Approximate values from a learned model for possibly hypothetical materials (not simulated directly)

According to ML-HSE06 hybrid DFT, K$_{24}$Sb$_4$Te$_3$P$_2$ (space group P2$_1$/c, no. 14) has an estimated band gap E$_g$ of 1.11 eV.
According to ML-r2SCAN meta-GGA, Rb$_2$K$_2$IrO$_4$ (space group P2$_1$/c, no. 14) has a G of 14.8 GPa.
According to ML-r2SCAN meta-GGA, amorphous Fe$_{77}$B$_{13}$P$_{10}$ (remark: a learned potential made the glass) has a ΔE$_f$ of -0.04 eV/atom.
According to an ML model of a dielectric-dependent hybrid with spin–orbit coupling, a β-Al$_{0.75}$In$_{0.25}$GaO$_3$/β-Al$_{1.5}$In$_{0.25}$Ga$_{0.25}$O$_3$ heterostructure on β-Ga$_2$O$_3$(001) (remark: this method failed a lab check) has a CBM of β-Al$_{1.5}$In$_{0.25}$Ga$_{0.25}$O$_3$ relative to β-Al$_{0.75}$In$_{0.25}$GaO$_3$ of 0.43 eV.
According to ML-r2SCAN+D3, amorphous Ge$_{23}$Si$_{13}$As$_{21}$S$_{43}$ (remark: a learned potential made the glass) has an estimated E$_g$ excluding tail states of 1.76 eV.
At the ML-r2SCAN with HSE06 band edges level, holmium on the hafnium site in Sr$_7$Hf(BO$_3$)$_6$ (space group R$\bar{3}$, no. 148) (in the growth limit that most favours this defect) (remark: further charges may be stable) shows a defect formation energy at mid-gap of -0.64 eV.
According to ML-r2SCAN meta-GGA, PuSn2O6 (space group P42/mnm) has a r2SCAN electronic dielectric constant of 4.80.
According to ML-r2SCAN meta-GGA, the (10$\bar{1}$) Sr$_4$ZrN$_4$ surface (space group P$\bar{1}$, no. 2) has a valence band maximum below the vacuum level of 2.02 eV.
According to ML-PBEsol+U, CoMnSi$_2$O$_6$ (space group C2/c, no. 15) (remark: without LO-TO splitting) has a maximum zone-center phonon frequency (no LO-TO splitting) of 1033 cm^-1.
According to ML-HSE06 hybrid DFT, YSi2C2N (space group P3m1) has an estimated band gap E$_g$ of 1.47 eV.
At the ML-r2SCAN meta-GGA level, NiBi$_2$/AlSb(001) shows a specific interface energy γ$_i$ of 0.45 J m⁻².
At the ML-r2SCAN meta-GGA level, PdCo$_5$Ga$_2$ (space group R$\bar{3}$m, no. 166) shows a bulk modulus B of 182 GPa.